# A fitted model's guesses for possibly hypothetical materials (not first-principles results)

* La2Hf2O7(110) [Fd-3m] on CaHCl(001) [P4/nmm]: ML-r2SCAN+rVV10 with HSE06 band edges barrier height for holes going from the film to the substrate 0.38 eV
* K2Mg4InGaTe4S4 (P3121), temperature: 300: ML-r2SCAN average LTC at room temperature excluding isotope scattering, from r2SCAN Boltzmann transport calculations 0.93 W/(m K)
* BaMg2Bi2(10-11) [P-3m1] on Ba2ZrS4(001) [I4/mmm]: ML-r2SCAN+rVV10 with HSE06 band edges barrier height for holes going from the film to the substrate 2.11 eV
* amorphous zirconium-copper-aluminum alloy (46 at.% Zr, 30 at.% Cu and 24 at.% Al): ML-r2SCAN (remark: a learned potential made the glass; the modulus is about 15% above a fully relaxed glass's) elastic modulus 95 GPa
* barium arsenate (No. 166), F_O defect: ML-HSE06 (remark: further charges may be stable) (0/-1) defect level above the top of the valence band 3.64 eV
* amorphous Ho2Si2O7/4H-SiC gate stack: ML-r2SCAN with hybrid band edges (remark: a learned potential made the glass; this method failed a lab check; 4f levels left out) conduction band discontinuity (insulator minus the semiconductor) 1.57 eV
* NiCuSbS₃ (P2₁2₁2₁), Eu atom occupying a Sb lattice site, under the most favorable growth conditions for the defect: ML-r2SCAN with HSE06 band edges (remark: further charges may be stable) defect formation energy with EF halfway between the VBM and CBM 0.95 eV
* Ga2C (C2): ML-r2SCAN electrical resistivity at 300 K 23.9 micro-ohm cm